Output of a DFT surrogate (not first-principles results).

Within ML-r2SCAN+U, the (100) surface of Mn2NiHF5 in Cmmm is found to have a surface energy σ of 0.51 J m-2.

Within ML-r2SCAN, an amorphous SiO₂–HfO₂ dielectric stack incorporating a layer of Lu–Sc–O with cation fractions of 50% Lu and 50% Sc (remark: a learned potential made the glass; this method failed a lab check; the HfO2 is largely crystalline) is found to have a Vth change of -0.188 V.

Within ML-r2SCAN, amorphous Zr₀.₅₁P₀.₂₅C₀.₁₆B₀.₀₈ (remark: a learned potential made the glass; the modulus is about 15% above a fully relaxed glass's) is found to have a Young's modulus E of 143 GPa.

A dilute solid solution of aluminum in lanthanum metal in P6₃/mmc was studied in ML-r2SCAN, where its solution energy E_sol (elemental solute reference) equals -0.65 eV.

Within ML-r2SCAN+D3, amorphous Te₀.₈₅Si₀.₀₈Sb₀.₀₇ (remark: a learned potential made the glass) is found to have a formation energy E_f of 0.08 eV per atom.

The interchange of one Pd atom and one Al atom in Al₂Pd₅ in C2/m (charge: 0) was studied in ML-r2SCAN, where its site-exchange energy for two neighboring atoms equals 1.39 eV.

TlHg₃Cd₃GeP₃Se₁₂ in R3 (temperature: 300) was studied in ML-r2SCAN+rVV10, where its Tr(κ_L)/3 of the isotopically pure material at 300 K (BTE, r2SCAN functional) equals 0.257 W/m·K.

Within ML-HSE06, NaLi₂PaS₄ in P2/m is found to have an ion-clamped dielectric constant of 5.14.

A (102̄)-oriented surface of Na₂BeGeO₄ in P2₁/c was studied in ML-r2SCAN, where its surface energy σ equals 0.69 J m-2.

Within ML-r2SCAN+rVV10, C20H20I3N4O2Re in P-1 is found to have an E_f of -0.11 eV per atom.

Within ML-r2SCAN+U, CoTi(BO3)2 in R-3 is found to have an electron effective mass m* of 8.1 m₀.

Within ML-r2SCAN, Ba₃AgZn₂ in P4/mmm is found to have a plasma frequency ω_p of 4.08 eV.

Si₄H₆CuO₅ in Pmn2₁ was studied in ML-r2SCAN+rVV10 and HSE06, where its ε(0) equals 4.04.

Within ML-r2SCAN+rVV10 with HSE06 band edges, the trigonal La₂O₃ (0001)/tetragonal ScVO₄ (101) heterojunction is found to have a band offset VBM(film) − VBM(substrate) of 0.97 eV.

Within ML-r2SCAN, Y₂Fe₅SiB₄ in Pnma is found to have an orientation-averaged linear expansion coefficient α(300 K) of 7.9 ×10⁻⁶ K⁻¹.

Nb₆P₂SO₁₅ in Pc was studied in ML-GW (G0W0 from r2SCAN), where its estimated electronic band gap equals 1.60 eV.

Within ML-HSE06, KRbSO4 in P31c is found to have an estimated electronic band gap of 6.89 eV.

Cu₃Ge₄O₁₀(OH)₂ in R3̄m was studied in ML-r2SCAN+U+rVV10, where its modulus of rigidity (G) equals 47.2 GPa.

ScGaSbPO₈ in Pmm2 was studied in ML-HSE06, where its estimated electronic band gap equals 3.91 eV.

Within ML-r2SCAN+rVV10, 1L-WSSe (Se side down) on an Au (111) electrode is found to have a work per unit area to rigidly separate the interface of 0.60 J m-2.

amorphous Ba₀.₅Si₀.₂₈Ta₀.₁₃W₀.₀₉Ox was studied in ML-r2SCAN (remark: a learned potential made the glass), where its ε_s equals 11.7.

amorphous Se₀.₆₁Ge₀.₂₆Ga₀.₁₃ was studied in ML-r2SCAN+rVV10 (remark: a learned potential made the glass), where its ΔE_f equals -0.32 eV per atom.

Within ML-r2SCAN, crystalline TaZrN₂/a-HfO₂ (remark: a learned potential made the glass; this method failed a lab check) is found to have an effective workfunction Φ_eff of 4.29 eV.

A N self-interstitial in calcium aluminum silicon nitride in Cc was studied in ML-r2SCAN with HSE06 band edges (remark: further charges may be stable), where its (1+/0) CTL above the VBM equals 1.36 eV.